Surrogate-model predictions

Crystal & Theory & Remark & W$_{sep}$ [J m⁻²] \\
\hline
Pd (100)/Ba$_{2}$ZnN$_{2}$ (001) interface & surrogate r²SCAN+rVV10 & this method failed a lab check: work of separation & 1.55 \\
Pm-3m BaNbO3(100) on I41md NbAs(001) & surrogate r²SCAN+rVV10 & - & 3.1 \\